## rhombohedral ScCo₂SbO₆ (101̄1) (space group R3)
ML-r²SCAN results
IP: 5.0 eV

## ullmannite-type PdSbSe
ML-r²SCAN+rVV10 results
predicted band gap E_g: 0.0 eV

## amorphous SiO₂–HfO₂ dielectric stack incorporating a layer of Nb–Ra–O with cation fractions of 50% Nb and 50% Ra
ML-r²SCAN results
remark: a learned potential made the glass; this method failed a lab check; the HfO2 is largely crystalline
threshold voltage shift ΔV_th: -0.77 V

## Se18Cs20Cd2Br10O12 (space group P-1)
ML-r²SCAN+rVV10 results
K_0: 15 GPa

## amorphous SiO₂-Y₂O₃-Ta₂O₅ (19.1 mol% Y₂O₃ and 12.5 mol% Ta₂O₅, balance SiO₂)
ML-r²SCAN+rVV10 results
remark: a learned potential made the glass
E: 81 GPa

## EuSi2 on Si(111)
ML-r²SCAN with HSE06 band edges results
remark: this method failed a lab check
electron injection barrier: 0.5 eV

## LaAu2Al2 (space group P4/nmm), (001) surface
ML-r²SCAN results
work function φ: 3.1 eV

## CsMg4SbAs2 (space group I-43d)
ML-r²SCAN results
E_form: -0.7 eV/atom